crystal; space group; theory; μ_0M_s [T]
Co3SnGeS2; R-3m; ML-r2SCAN+rVV10; 0.13
Fe2RhCu8; C2/m; ML-r2SCAN; 0.60